ML-r2SCAN+rVV10 gives Cl4Cs2F2Ti [C2, monoclinic] (at a temperature of 300 K) an isotopically pure κ_ph of 0.63 W/(m K).
ML-r2SCAN+rVV10 gives LiCoP [P4/nmm] a B_0 of 78 GPa.
ML-r²SCAN predicts that the (112) face of KNbO6Te [Imma, orthorhombic] has a specific surface energy of 1.13 J/m².
ML-r²SCAN predicts that B2BaMo3O13 [Pnma, orthorhombic] has an electron effective mass m* of 6.4 m0.
ML-r²SCAN gives the (011) face of InOV3 [Cmcm, orthorhombic] a WF of 3.97 eV.
ML-r2SCAN+rVV10 predicts that a TiN(001)/orthorhombic perovskite-type CaZrO3(001) stack (remark: this method failed a lab check) has an interfacial cleavage energy of 1.39 J/m².
ML-r²SCAN gives the (001) surface of MnCdGa4 [P4/mmm] a WF of 4.03 eV.
ML-HSE gives TlScMo2O8 [P-3m1] an estimated energy gap of 4.93 eV.
ML-HSE gives NbW2Se4S2 [R3m] an estimated energy gap of 0.00 eV.
ML-r2SCAN+rVV10 gives a-Si30.9Al12O12N45.1 (remark: a learned potential made the glass) a dens. of 3.01 g/cc.
ML-r2SCAN with HSE06 band edges gives Ni incorporated on the Nb sublattice (NiNb) in LuNbO4 (lutetium niobate) [C2/c, monoclinic] (optimal growth conditions for forming the defect) (remark: further charges may be stable) a formation energy with the Fermi level at midgap of 1.20 eV.
ML-r2SCAN on a learned potential's paths gives interstitial Ge diffusion in Ge2Pd2Pt [I4/mmm, tetragonal] (path: the easiest) a migration energy of 0.49 eV.